Surrogate-model predictions

crystal  theory  remark  work of separation [J/m²]
Os(0001)/TiB(101) (FeB structure) interface  ML-predicted r²SCAN+rVV10  this method has passed no lab check, and failed one on pairs that react  4.55
film of CuBSe2(101) on Sr3Ti2O7(001)  ML-predicted r²SCAN+rVV10  -  0.65
film of Nb4AlC3(0001) on cubic HfO2(111)  ML-predicted r²SCAN+rVV10  this method failed a lab check: work of separation  1.86
film of CuAu(101) on BaSnO3(100)  ML-predicted r²SCAN+rVV10  this method failed a lab check: work of separation  1.47
film of LaZn5(10-10) on Mo2N(001)  ML-predicted r²SCAN+rVV10  -  2.49
film of Zr3Si(100) on Ti2AlC(0001)  ML-predicted r²SCAN+rVV10  -  3.49
P63/mmc Nb2GaC(10-10) on Pmn21 WTe2(001)  ML-predicted r²SCAN+rVV10  -  0.93
F-43m InAs(100) on Fd-3m ZnFe2O4(100)  ML-predicted r²SCAN+rVV10  -  2.1
film of HfTe2(0001) on Lu2Si2O7(110)  ML-predicted r²SCAN+rVV10  this method failed a lab check: work of separation  0.37
Cmcm ScSi(111) on Fm-3m HfC(100)  ML-predicted r²SCAN+rVV10  -  2.17
Fm-3m TbTe(100) on Fm-3m Au(111)  ML-predicted r²SCAN+rVV10  -  1.7
film of AgLaOS(001) on Sr3P4(110)  ML-predicted r²SCAN+rVV10  -  1.4
film of NbRu(101) on BaPd(010)  ML-predicted r²SCAN+rVV10  -  1.95
film of Sr3SiO(100) on NaBr(110)  ML-predicted r²SCAN+rVV10  -  0.46
P21/c Pd7Se2(001) on Pm-3m LaCd(100)  ML-predicted r²SCAN+rVV10  -  4.39
film of LaOF(100) on RuSb2(010)  ML-predicted r²SCAN+rVV10  -  0.67
R-3m Bi2Se3(0001) on R-3m BaTiF6(11-20)  ML-predicted r²SCAN+rVV10  -  0.18
Ag(111) on CaWO4(001) (scheelite structure)  ML-predicted r²SCAN+rVV10  this method failed a lab check: a work of adhesion's change between two substrates  0.47
film of MgPd(100) on ZrOS(100)  ML-predicted r²SCAN+rVV10  this method failed a lab check: work of separation  1.64
Pnma Cr3C(010) on Pmmn TaNi3(100)  ML-predicted r²SCAN+rVV10  -  5.58
Ni(001)/InTaO4(−111) (wolframite structure) interface  ML-predicted r²SCAN+rVV10  this method failed a lab check: a work of adhesion's change between two substrates  1.82
P4132 Ta3Al2C(110) on Fd-3m MgCu2(110)  ML-predicted r²SCAN+rVV10  -  3.45
film of Ti2O(01-11) on Al(100)  ML-predicted r²SCAN+rVV10  -  2.67
film of Ru(10-10) on CuAu(101)  ML-predicted r²SCAN+rVV10  -  3.7
I4/mcm Nb5Si3(100) on Fd-3m ScNi2(100)  ML-predicted r²SCAN+rVV10  -  4.11
film of IrGe4(10-10) on AlGaN2(010) [wurtzite (10-10)]  ML-predicted r²SCAN+rVV10  this method failed a lab check: work of separation  1.81
film of Au(110) on InVO4(010)  ML-predicted r²SCAN+rVV10  this method failed a lab check: work of separation  0.78
film of Hf(0001) on ZnGa2Se4(100)  ML-predicted r²SCAN+rVV10  this method failed a lab check: work of separation  2.13
Fd-3m ZrW2(100) on Pnnm CuSe2(010)  ML-predicted r²SCAN+rVV10  -  4.24
Sr(001) on LaPO4(001) (monazite structure)  ML-predicted r²SCAN+rVV10  this method failed a lab check: a work of adhesion's change between two substrates  0.86
Sn(100)/LaPO4(001) (monazite structure) interface  ML-predicted r²SCAN+rVV10  this method failed a lab check: a work of adhesion's change between two substrates  0.46
P42/nmc ZrO2(001) on Pnma CaSnO3(010)  ML-predicted r²SCAN+rVV10  -  1.84